# Estimates from a network trained on simulations for real and hypothetical materials (not simulated directly)

According to ML-HSE06+SOC, the Al0.3125Ga0.6875As0.625P0.375/gallium arsenide interface, coherently strained to (001)-oriented GaAs (remark: this method failed a lab check) has a band offset VBM(first layer) − VBM(second layer) of -0.29 eV.

At the ML-HSE06+SOC level, the In0.5Al0.0625Ga0.4375As/In0.25Al0.25Ga0.5As0.5Sb0.5 interface, coherently strained to (110)-oriented InP (remark: this method failed a lab check) shows a band offset VBM(first layer) − VBM(second layer) of -0.42 eV.

According to ML-HSE06+SOC, GaSb/In0.125Al0.875As on GaP(001) (remark: this method failed a lab check) has a band offset VBM(first layer) − VBM(second layer) of 1.65 eV.

At the ML-HSE06+SOC level, the MgSe0.5625S0.4375/aluminum antimonide interface, coherently strained to (110)-oriented In0.47Al0.53As (remark: this method failed a lab check) shows a band offset VBM(first layer) − VBM(second layer) of -2.49 eV.